Estimated by a model fitted to DFT

[ML-estimated HSE06] wurtzite GaN, first-neighbour pair formed by an interstitial Cu atom and Ca at a site normally held by Ga (remark: shallow levels aren't counted): transition level below conduction band (+1/0) = 2.02 eV
[ML-predicted HSE06] polar orthorhombic HfO2, In on Hf's site next to interstitial H (remark: shallow levels aren't counted): energy of the 0/-2 transition above the valence band top = 4.23 eV
[ML-HSE06] HfZrO4 in Pc, Li on Hf's site next to interstitial Hf, an ordered alloy (remark: shallow levels aren't counted): (+1/-1) level measured from the valence band maximum = 4.58 eV
[ML-HSE06] 4H-SiC, Ge occupying one C site adjacent to Mn at an interstitial site: charge-conserving binding energy for Ge_C(0) + Mn_i(+2) → Ge_C–Mn_i(+2) = 0.42 eV
[ML-estimated r2SCAN] ZrO2, -5 state of Sc(Zr) diffusing via V(Zr), tetragonal: energy barrier for diffusion (excluding formation) = 2.91 eV
[ML-HSE06] zinc-blende ZnTe, first-neighbour pair formed by one P atom in place of a host Te atom and the O interstitial: binding energy of the neutral pair = 0.86 eV
[ML-estimated HSE06] Al2O3 in C2/m, Mn interstitial [+4], θ-phase: migration energy = 1.63 eV
[surrogate HSE06] 2H-AlN, 1NN complex of Te at a site normally held by N with Ag occupying one Al site: neutral complex dissociation energy = 6.02 eV
[ML-predicted HSE06] diamond cubic Si, As_Si-Be_Si complex: binding energy (positive if they attract) (As_Si(+1) + Be_Si(-2) → As_Si–Be_Si(-1)) = 1.12 eV
[surrogate HSE06] α-quartz SiO2, complex of carbon at a silicon site and an extra, interstitial chromium atom (remark: shallow levels aren't counted): +1/0 charge-state transition energy above the VBM = 4.42 eV
[estimated HSE06] zinc-blende GaAs, arsenic replacing a gallium atom next to a lithium atom at an interstitial site: charge-neutral pair binding energy = 0.32 eV